Surrogate-model predictions

{"formula": "monoclinic HfO2", "sg": "P21/c", "case": "Al on Hf's site next to interstitial Co", "xc": "estimated DFT-HSE06", "complex binding energy for (Al(Hf)-Coᵢ)¹⁺ formed from Al(Hf)¹⁻ + Coᵢ²⁺ (positive if bound) [eV]": 1.36}
{"formula": "bixbyite In₂O₃", "case": "Crᵢ–Y(In) complex", "xc": "ML-predicted DFT-HSE06", "complex binding energy for Fermi energy at mid-gap (positive if bound) [eV]": 0.11}
{"formula": "sapphire (Al₂O₃)", "case": "Liᵢ–Mg(Al) complex", "xc": "ML-estimated DFT-HSE06", "complex binding energy for neutral defects (positive if bound) [eV]": 7.96}
{"formula": "alpha-quartz SiO₂", "case": "Mg(Si)–Li(Si) complex", "xc": "estimated DFT-HSE06", "complex binding energy for (Li(Si)-Mg(Si))⁰ formed from Li(Si)⁰ + Mg(Si)⁰ (positive if bound) [eV]": 3.93}
{"formula": "diamond cubic Si", "case": "Pd(Si)–Au(Si) complex", "xc": "ML-estimated DFT-HSE06", "complex binding energy for (Au(Si)-Pd(Si))⁰ formed from Au(Si)⁰ + Pd(Si)⁰ (positive if bound) [eV]": 1.51}
{"formula": "hexagonal GaN", "case": "Beᵢ–Sr(Ga) complex", "xc": "ML-predicted DFT-HSE06", "complex binding energy for neutral defects (positive if bound) [eV]": 4.1}
{"formula": "4H-SiC", "sg": "P6₃mc, #186", "case": "Se(Si)–Sc(Si) complex", "xc": "surrogate DFT-HSE06", "complex binding energy for neutral defects (positive if bound) [eV]": 2.42}
{"formula": "beta-Ga₂O₃", "case": "Feᵢ–Al(Ga) complex", "xc": "surrogate DFT-HSE06", "complex binding energy for (Al(Ga)-Feᵢ)²⁺ formed from Al(Ga)⁰ + Feᵢ²⁺ (positive if bound) [eV]": 0}